Q: What does ML-r2SCAN meta-GGA give for C11H12O6 [I-42m]?
A: The optical permittivity ε_opt is 2.6.

Task: estimate the ML-r²SCAN+U and HSE06 result for Cs₂InH₄F₁₀ [P2₁/c, No. 14].
Answer: optical permittivity ε_opt 2.0

Task: estimate the ML-r2SCAN meta-GGA result for the cesium scandium manganese oxide Cs₃Sc₃MnO₈ [P1̄, No. 2].
Answer: optical permittivity ε_opt 3.9

Task: estimate the ML-HSE06 hybrid DFT result for the silver zinc bromide Ag₂ZnBr₄ [I4̄2m, No. 121].
Answer: optical permittivity ε_opt 3.5

Task: estimate the ML-HSE06 hybrid DFT result for AsCuSiCl₂ [Cmcm, No. 63].
Answer: optical permittivity ε_opt 4.9

Task: estimate the ML-r²SCAN+U and HSE06 result for the radium manganese sulfide Ra₃MnS₄ [C2/m, No. 12].
Answer: optical permittivity ε_opt 4.5

Task: estimate the ML-HSE06 hybrid DFT result for the lanthanum uranium oxide La₃UO₇ [Cmcm, No. 63].
Answer: optical permittivity ε_opt 4.1

Q: What does ML-HSE06 hybrid DFT give for C₁₆H₁₆O₅ [P2₁, No. 4]?
A: The optical permittivity ε_opt is 2.7.

Task: estimate the ML-r2SCAN meta-GGA result for BaSiN₂ [Pbca, No. 61].
Answer: optical dielectric constant calculated with r2SCAN 5.1

Q: What does ML-HSE06 hybrid DFT give for the rubidium lanthanum fluoride RbLaF₄ [R3̄m, No. 166]?
A: The optical permittivity ε_opt is 2.2.

Task: estimate the ML-r²SCAN and r²SCAN+rVV10 result for Cs4Bi2MnCl12 [R-3m].
Answer: optical permittivity ε_opt 3.2

Task: estimate the ML-HSE06 hybrid DFT result for Ba₂SrZr₂PtO₉ [P1̄, No. 2].
Answer: optical permittivity ε_opt 4.6